Estimates, from a fitted model

ML-estimated volume per atom [Å³ per atom]
Rb2CoCrF7 14.78
Ca<sub>2</sub>As<sub>2</sub>H<sub>12</sub>O<sub>13</sub> 9.86
Al<sub>6</sub>Sn<sub>21</sub>Sb<sub>2</sub> 25.6
MgNi2H6 (P21/c) 6.87
Ta3Ge2 16.50
EuMn 27.5
Ga3NNi 13.45
Ti<sub>3</sub>Zn<sub>3</sub>B<sub>3</sub>H<sub>15</sub>S<sub>4</sub> 11.08
GaAs<sub>5</sub>Pt<sub>6</sub>Cl<sub>5</sub>F<sub>5</sub> 20.3
Ga5CuPH4IBr 19.46
SiAg 17.46
PdIrCO5 11.83
K<sub>2</sub>Mo<sub>3</sub>O<sub>20</sub>V<sub>4</sub> 14.13
K<sub>0.61</sub>Ba<sub>0.39</sub>SbO<sub>3</sub> 14.21
Dy<sub>2</sub>NCl<sub>3</sub> 22.4
Ba<sub>3</sub>Sm<sub>2</sub>Nb<sub>4</sub>O<sub>16</sub> 14.44